A fitted model's guesses for possibly hypothetical materials (not first-principles results):

Within ML-r2SCAN, Ni9AlAs2 (space group P4/mmm) is found to have an intraband plasma frequency of 2.32 eV.
Within ML-r2SCAN, Al15Te3P5Se2 (space group C2/m) is found to have an intraband plasma frequency of 2.16 eV.
NaNiH3 (space group Pm-3m) was studied in ML-r2SCAN, from the Fermi surface, where its average Drude plasma frequency equals 5.62 eV.
Within ML-r2SCAN, Ba2NiRuGa6 (space group R-3m) is found to have an intraband plasma frequency of 2.25 eV.
BaCu4Al8 (space group I4/mmm) was studied in ML-r2SCAN, where its intraband plasma frequency equals 4.44 eV.
Within ML-r2SCAN, Zr3Nb5AlCuB6 (space group Pmmm) is found to have an intraband plasma frequency of 2.83 eV.
Within ML-r2SCAN+rVV10, Sr2ScP2 (space group Ibam) is found to have an intraband plasma frequency of 1.58 eV.
Sc2PdRh5Si2 (space group P4/mbm) was studied in ML-r2SCAN, where its intraband plasma frequency equals 2.91 eV.